Estimates, from a fitted model

For each compound: ML-estimated Poisson's ratio σ; ML-estimated formation enthalpy [eV/atom]
Ba0.92Ni4Sb4.3Sn7.7, 0.28 -0.33
C0.05Ga0.95, 0.26 -0.02
Gd3NbBi4O13, 0.28 -2.5
HC0.8514B0.0086N0.1, 0.33 0.01
Ru2GeC, 0.32 -0.13
La3Si7Ir3, 0.29 -0.9
CdInPTe, 0.32 -0.39
Ti4ZrIn4As, 0.26 -0.51
Ba0.92Ni4Sb9.4Sn2.6 [Im-3], 0.27 -0.31
Ga2Fe, 0.26 -0.16
TiC0.33N0.522Te0.058, 0.21 -1.5
ZnNi3, 0.32 -0.17
Ba0.84Ni0.16Fe2As2, 0.25 -0.58
SeAu5, 0.42 0.07
Ti0.5Zr0.5Ge0.91, 0.24 -0.9
Zr2Ti3Ni2C3, 0.27 -0.75
Ti2SiO, 0.26 -1.7
Al(LiO)3, 0.23 -2.7
RbPrHfO4, 0.26 -3.4
Ti6V4Si7N3, 0.21 -1.0
Ce0.5Dy0.5C0.87, 0.29 -0.50
Zr3Si2C3N2, 0.22 -1.1
TiO0.39N0.61, 0.26 -2.2
Hf3Zr2Mo3N2, 0.29 -0.8
Sm2BaFe2O7, 0.29 -2.9
Ti3Hf2C3Te2, 0.23 -1.0
C2O, 0.30 -0.15
PbBr4 (lead(IV) bromide), 0.31 -0.56
Li8N, 0.30 -0.16
Sc2Zr2O7, 0.27 -3.8
Sr3Co(HfO)3, 0.27 -1.9
La2.43Nd0.57NbS7, 0.28 -2.0